| Crystal | Space group | System | Method | Remark | Result |
|---|---|---|---|---|---|
| hexagonal NbAu2 (11-20) grown on rhombohedral RbNdSe2 (0001) | - | - | ML-r²SCAN+rVV10 | this method failed a lab check | work of separation 0.39 J/m² |
| amorphous Sn38W25Si21In16 oxide | - | - | ML-r²SCAN with HSE06's shift | a learned potential made the glass; this method failed a lab check | estimated Tauc gap 3.87 eV |
| largely disordered Zr3Zn on a-HfO2, interfacial oxygen 7 nm⁻² | - | - | ML-r²SCAN | a learned potential made the glass | unrelaxed work of separation 3.45 J/m² |
| Y3Ir on a-SiO2 | - | - | ML-r²SCAN | a learned potential made the glass | unrelaxed work of separation 2.79 J/m² |
| interface of β-AlIn0.25Ga0.75O3 with β-Al1.25In0.25Ga0.5O3, (010) orientation, at the in-plane lattice constant of β-Ga2O3 | - | - | an ML model of a dielectric-dependent hybrid+SOC | this method failed a lab check | electron barrier from the first layer into the second 0.13 eV |
| monoclinic ZnSiSbAs | Cc | Mn_{Zn} defect | ML-HSE06 | further charges may be stable | transition level above valence band (+1/0) 0.01 eV |
| crystalline Ti3HfN4 on amorphous Al2O3 | - | - | ML-r²SCAN | a learned potential made the glass | unrelaxed work of separation 1.37 J/m² |
| cubic burnt lime | Fm-3m | V_{Ca} defect, growth conditions most conducive to defect formation | ML-r²SCAN with HSE06 band edges | further charges may be stable | formation energy with Fermi level in mid gap 0.52 eV |
| tetragonal osmium digermanide (1 1 0) surface | I4/mmm | - | an ML model of the study of adsorption in HSE06+D4 (starting from r²SCAN's structures) | - | adsorption energy of S by HSE06+D4 -1.23 eV |
| a-As65S35 | - | - | ML-r²SCAN+D3 | a learned potential made the glass | formation energy 0.03 eV/atom |
| cubic Mo3Ir2N (1 1 1) surface | P4132 | - | ML-r²SCAN | - | work function 4.47 eV |
| Ca2AlGeP | P21/m | - | ML-r²SCAN | - | mean linear thermal expansion at 300 K 13.4 ppm/K |